Estimates, from a fitted model

For each compound: ML-estimated hardness [GPa]; ML-estimated bulk modulus [gigapascals]; ML-estimated shear modulus [gigapascals]
Ca1 Ni3 O12 Ti4 | 11.1, 210, 105
C4 In4 Si1 | 6.0, 100, 55
Ce₀.₂Gd₀.₈ | 0.67, 33, 19.9
PtSe0.79Bi0.21 | 3.09, 110, 31.5
Al1 Nb1 Te4 | 2.21, 28, 18.2
BeH4O3 | 2.01, 31, 22.3
Ta₀.₁₈Nb₀.₈₂N₀.₉₈ | 22.2, 330, 206
Cu2BiVO6 [Pnma] | 4.51, 66, 32.7
La1 Sn5 | 1.08, 52, 21.6
CuGe | 3.81, 100, 45.8
Ni12 V1 | 2.27, 200, 85
Ho2 N1 O10 Sn2 Tl1 | 5.2, 110, 45.4
Ta₀.₉₆Re₀.₀₄ | 2.31, 210, 76
Cd2 Zn11 | 0.66, 61, 36.0
cubic Cr₀.₆₃V₀.₃₇C [Fm3̄m, No. 225] | 21.4, 270, 160
Cl2 Ge2 Te3 | 1.15, 17, 10.4
Ag2 Mn1 O2 | 2.40, 100, 29.1
Cr1 Fe1 N1 | 11.4, 230, 137
Ni1 V1 | 3.82, 190, 83
Co₂Ti₁.₈₆Sn₀.₁₄ | 6.7, 160, 64
F1 O3 Se1 Y1 | 3.74, 60, 27.4
VPd6B3 | 7.8, 200, 64
cubic C1 Rh3 Tm1 [Pm3̄m, No. 221] | 4.38, 210, 79
Li1 Ti1 | 0.68, 41, 18.2